orthorhombic Se6MoOs5 [Immm]
functional: ML-r²SCAN
intraband plasma frequency: 2.6 eV

In9Sn9Ir4 [P21/c]
functional: ML-r²SCAN
compression modulus: 78 GPa

non-crystalline Te0.73Si0.27
functional: an ML model of a learned potential
mass density (ρ): 4.5 g/cm^3

Cr (110)/La2SiO5 (100) interface
functional: ML-r2SCAN+rVV10 with HSE06 band edges
n-SBH: 2.0 eV

tetragonal HgAsP [P4_12_12], Hg vacancy (Vac(Hg)) diffusion, path: the easiest
functional: ML-HSE06 on a learned potential's paths
migration barrier: 0.5 eV

Os(0001) on SiC(110) (zinc blende structure)
functional: ML-r2SCAN+rVV10 with HSE06 band edges
n-SBH: 0.8 eV

tetragonal Ti15NbO32 [P-4m2]
functional: ML-HSE
estimated band gap E_g: 0.0 eV

non-crystalline zinc calcium oxynitride (Ca/(Zn+Ca) = 0.16, N/(N+O) = 0.14)
functional: ML-r2SCAN+rVV10
remark: a learned potential made the glass
formation energy per atom (E_form): -1.6 eV/atom

alpha-tantalum, dilute limit of Ir doping
functional: ML-r²SCAN
solution enthalpy referenced to the pure solute element: -1.9 eV

Hg(NO3)2 [P42/nmc], (210) surface, from the bulk band edges
functional: ML-r2SCAN+rVV10
IP: 7.9 eV

CoGe2 [Fm-3m], (311) surface
functional: an ML model of the study of adsorption in HSE06 (starting from r2SCAN+rVV10's structures)
hydrogen adsorption energy calculated with the HSE06 hybrid functional: -0.2 eV

Ba2Bi2O5 (100) [P2_1/c] grown on RuTe2 (111) [Pa-3], lattice match 2
functional: ML-r2SCAN+rVV10 with HSE06 band edges
VBM of Ba2Bi2O5 relative to RuTe2: -0.8 eV

rhombohedral Bi2S2Se [R-3m]
functional: ML-HSE06 with spin-orbit coupling where it matters
conduction-band effective mass: 0.19 mₑ

Na4RaU3N8 [R-3m]
functional: ML-HSE
estimated band gap E_g: 2.3 eV

Ag (001)/NaF (110) interface
functional: ML-r2SCAN+rVV10 with HSE06 band edges
n-SBH: 3.7 eV

hexagonal Hf2YW3 [P6_3/mmc], (11-22) face
functional: ML-r²SCAN
surface energy: 2.2 J/m^2

ErGa3 on ZnTe(001)
functional: ML-r2SCAN with HSE06 band edges
remark: this method failed a lab check; 4f levels left out
n-SBH: 0.8 eV

cubic Hf2La2O7 [Fd-3m], (331) face
functional: ML-r²SCAN
surface energy: 1.4 J/m^2

Mg2CoAg4Te2Ir [P-4m2]
functional: ML-r²SCAN
ΔH_f: -0.1 eV/atom

trigonal GaSiPS [P3m1], Si vacancy defect
functional: ML-HSE
remark: further charges may be stable
(0/-) CTL above the VBM: 0.7 eV

non-crystalline Y0.44Si0.42Sr0.14O1.64
functional: an ML model of a learned potential
mass density (ρ): 4.0 g/cm^3

hexagonal Ca3Nd5In3Ir2Pd2 [P-62m]
functional: ML-r²SCAN
intraband plasma frequency: 2.4 eV

tetragonal BaFe2B2 [I4/mmm]
functional: ML-GGA-PBEsol
estimated band gap E_g: 0.0 eV

hexagonal Nb2Te3S [P-6m2]
functional: ML-r2SCAN+rVV10
compression modulus: 39 GPa